Machine-learning estimates for possibly hypothetical materials

Pt₃NiCs₂Ge₄ (I2₁2₁2₁), pair of Pt_Cs and Cs_Pt antisite defects, charge: 0 / ML-r2SCAN meta-GGA / ΔE for site exchange of a nearby atom pair: 3.3 eV
TbRbTe₂ (R-3m) / ML-r2SCAN+rVV10 / modulus of elasticity in shear: 20 GPa